Compound  Space group  Functional  Remark  Result
monoclinic Al₂SrSiO₆  C2/c  ML-r2SCAN meta-GGA  -  electron effective mass 0.5 m_e
orthorhombic PtIrAg₃Zn₃  Immm  ML-r2SCAN meta-GGA  -  G 48 GPa
Ca₃Y in contact with a-Al₂O₃  -  ML-r2SCAN meta-GGA  a learned potential made the glass  work per unit area to separate the interface without relaxation 3.2 J m⁻²
monoclinic SnBO₄  P2/c  ML-r2SCAN meta-GGA  -  bulk modulus B_0 173 GPa
In₀.₃₁₂₅Al₀.₁₂₅Ga₀.₅₆₂₅N/AlN grown on AlN(0001)  -  ML-HSE06+SOC  this method failed a lab check  VBO (In₀.₃₁₂₅Al₀.₁₂₅Ga₀.₅₆₂₅N relative to AlN) 1.1 eV
tetragonal VMn₂S₄  I4/mmm  ML-r2SCAN+rVV10  -  G 40 GPa
non-crystalline Al₀.₉₇Y₀.₀₃O₁.₅  -  ML-HSE06 hybrid DFT  a learned potential made the glass  estimated bandgap with tail states 5.2 eV
a-SiO₂/a-HfO₂ (oxide layer: 50% Ho + 50% P)  -  ML-r2SCAN meta-GGA  a learned potential made the glass; this method failed a lab check; the HfO2 is largely crystalline  ΔV_T -0.30 V